A fitted model's guesses for materials that may not exist (not simulated directly):

When Cs2Ba in No. 194 is calculated with ML-r²SCAN, the cohesive energy is 1.67 eV per atom.
We ran ML-r²SCAN on S2PdAl6 in No. 164 and found that its cohesive energy is 4.04 eV per atom.
When CaIr4Al in No. 216 is calculated with ML-r²SCAN, the cohesive energy is 6.02 eV per atom.
When BaZn2H6 in No. 12 is calculated with ML-r²SCAN, the cohesive energy is 2.31 eV per atom.